Estimated by a model fitted to DFT

[estimated r²SCAN+rVV10] trigonal Co2AlSi2 (0001) covered by tetragonal ZrH2 (112): ideal work of separation = 2.66 J/m2
[estimated r²SCAN+rVV10] Cmcm ZrSi(010) on Pm-3m NbIr3(110): ideal work of separation = 4.79 J/m2